Machine-learning estimates, not calculations

When a film of La2O2Se(0001) on cubic CuI(111)B is calculated with surrogate r2SCAN+rVV10, the work of separation per unit area is 0.5 J m-2.